Approximate values from a learned model for possibly hypothetical materials (not first-principles results):

[ML-hybrid DFT (HSE06)] C5H9O2N (space group P21/c), C_{i} defect (remark: further charges may be stable): transition level ε(0/-) measured from the VBM = 4.52 eV
[ML-DFT (r2SCAN)] Co7Dy3C2(01-18) slab (space group R-3m): surface energy per unit area = 1.96 J/m²